These calculated values have been blurred a little, so none is exact

## monoclinic HfO2, Co(i) with charge 0, unpaired electrons: 1
approximate HSE06 results
migration energy (within the (1 0 0) plane): 2.41 eV

## 4H-SiC, Si at a site normally held by C next to substitutional Ti on the Si site
approximate HSE06 results
+3/+1 level, VBM-referenced: 0.2 eV